{"compound": "Ba4Sb2O(001) covered by Ni3Sn4(20-1)", "method": "ML-r²SCAN+rVV10", "remark": "this method failed a lab check", "work of separation (WoS) [J/m2]": 0.97}
{"compound": "Mg4SnO5", "space_group": "C2", "method": "ML-r²SCAN+rVV10", "average electron effective mass [mₑ]": 0.58}